Surrogate-model predictions

Within ML-r2SCAN+rVV10, tetragonal W5Si3 (100) on hexagonal Nb3S4 (10-10) is found to have an ideal work of separation (W_sep) of 2.13 J m⁻².
the Al (001)–rutile-type TiO2 (101) interface was studied in ML-r2SCAN+rVV10 (remark: this method failed a lab check: a work of adhesion's change between two substrates), where its separation work equals 1.36 J m⁻².
Within ML-r2SCAN+rVV10, tetragonal Ta4N5 (001) on ε-Cu15Si4 (100) is found to have an ideal work of separation (W_sep) of 2.06 J m⁻².
rhombohedral MgPSe3 (0001) on rock-salt NaI (100) was studied in ML-r2SCAN+rVV10, where its ideal work of separation (W_sep) equals 0.21 J m⁻².
Within ML-r2SCAN+rVV10, Fm-3m ScB12(110) on Ama2 Sr2SnS4(010) (remark: this method failed a lab check: work of separation) is found to have an ideal work of separation (W_sep) of 1.53 J m⁻².
C15 HfMo2 (100) on orthorhombic Ir2Si (001) was studied in ML-r2SCAN+rVV10, where its ideal work of separation (W_sep) equals 5.23 J m⁻².
Within ML-r2SCAN+rVV10, rhombohedral Zr3O (10-11) on cubic RuAl (100) is found to have an ideal work of separation (W_sep) of 5.48 J m⁻².
Within ML-r2SCAN+rVV10, I41md NbP(001) on Pm-3m SrZrO3(100) (remark: this method failed a lab check: work of separation) is found to have an ideal work of separation (W_sep) of 2.08 J m⁻².
Pnma PdGe(111) on P63mc CdBr2(0001) [4H polytype] was studied in ML-r2SCAN+rVV10 (remark: this method failed a lab check: work of separation), where its ideal work of separation (W_sep) equals 0.47 J m⁻².
hexagonal Ti (0001) on L12 ThRh3 (111) was studied in ML-r2SCAN+rVV10, where its ideal work of separation (W_sep) equals 4.98 J m⁻².
Pnma NiSi(111) on Pm-3m RbHgF3(110) was studied in ML-r2SCAN+rVV10 (remark: this method failed a lab check: work of separation), where its ideal work of separation (W_sep) equals 2.08 J m⁻².
pyrite-type CuS2 (100) on cubic PrN (100) was studied in ML-r2SCAN+rVV10 (remark: this method failed a lab check: work of separation), where its ideal work of separation (W_sep) equals 1.31 J m⁻².